Machine-learning estimates, not calculations

| Formula | Case | Theory | Remark | Result |
|---|---|---|---|---|
| GaSb | Ru(i) with charge +4, zinc-blende | ML-predicted r2SCAN | - | activation energy for migration 1.51 eV |
| polar orthorhombic HfO2 | Be on Hf's site next to Li on Hf's site | estimated HSE06 | shallow levels aren't counted | E(-2/-3) − E_VBM 1.88 eV |